These calculated values have been blurred a little, so none is exact.

For a system consisting of GaN covered by amorphous NbYO4 (remark: a learned potential made the glass; this method failed a lab check: barrier for electrons), the approximate r²SCAN with hybrid band edges electron barrier is about 1.39 eV.
The approximate r²SCAN (Ansatz, on VASP's structure) prediction for the segregation energy from the bulk of the arsenic dopant replacing silicon at film site 8, next to 7 Ti and 2 Si atoms, in sample 15 of an amorphous Ti0.50Si0.50 contact to silicon is -0.94 eV.
Density functional theory with approximate r²SCAN+rVV10 puts the work of separation for tetragonal Nb3B2(100) deposited on cubic GaSb(110) (remark: this method failed a lab check: work of separation) at about 2.67 J/m².
If you need the hole barrier from the first layer into the second for Ba0.5Pb0.5ZrO3/SrSnO3 on BaSnO3(001), approximate dielectric-dependent hybrid+SOC gives about 1.1 eV.
With the approximate HSE06 functional, the binding energy (positive if they attract) (between neutral defects) for P on Ge's site next to interstitial H in diamond-cubic Ge (Fd-3m) works out to about 1.13 eV.
Turning to GaAsP (P content 75%)/AlAsP (P content 87.5%) on AlAs0.125P0.875(001), the approximate HSE06+SOC electron barrier from the first layer into the second amounts to about -0.88 eV.
In this work, the metastable transition level below conduction band (0/-1) for Cl on S's site next to a vacancy of Zn in zinc-blende ZnS (F-43m) at the approximate HSE06 level is 3.05 eV.
The approximate HSE06+SOC electron barrier from the first layer into the second for SiGe (Ge content 50%)/SiGe (Ge content 62.5%) on Si0.5Ge0.5(110) is about -0.1 eV.
Method: approximate HSE06+SOC; property: shift of the electron barrier; structure: S for Si in plane 4 (site 2, with 3 Ge and 1 Si as neighbours) at a contact of amorphous Ti0.33(Si,Ge)0.67 on Si0.5Ge0.5, sample 4; value: about -0.40 eV.
Question: For ZnCdS (Zn content 18.75%)/Al0.5625Ga0.4375As0.75P0.25 on Ge(110) (remark: this method failed a lab check: barrier for electrons), what is the electron barrier from the first layer into the second in approximate HSE06+SOC? Answer: about 0.95 eV.
The migration barrier (in all three dimensions) obtained with approximate r2SCAN for Sn(i) diffusion in CdTe (2+ charge state) is about 0.22 eV.
For Vac(O)-mediated F(O) diffusion in In2O3 (Ia-3, bixbyite, 1+ charge state) (remark: r2SCAN's barrier changed by -0.48 eV from the smaller supercell to the larger, so it may not be converged in the cell's size; The final single points moved r2SCAN's barrier by +0.17 eV, so it depends on the k-points, or on which electronic state a run finds; At the lowest form or the saddle a carrier is only weakly bound, and spreads over much of the supercell), approximate r2SCAN gives the migration barrier (in all three dimensions) as 1.80 eV.
